Q: What does ML-HSE06 give for the (102) surface of K2S2O6 [I-42m] (from the bulk band edges)?
A: The IP is 7.53 eV.

Task: estimate the ML-r²SCAN+rVV10 result for the triclinic Al₃Fe₂Hg₃In₇S₂₀(001) surface [P1̄].
Answer: IP 5.04 eV

Task: estimate the ML-r²SCAN with HSE06 band edges result for germanium (111) contacted by Pt₃Si (remark: this method failed a lab check).
Answer: φBn 0.73 eV

Q: What does ML-r²SCAN+rVV10 with HSE06 band edges give for the cubic barium oxide (100)/rhombohedral antimony telluride (0001) heterojunction?
A: The valence band offset (BaO relative to Sb₂Te₃) is -0.32 eV.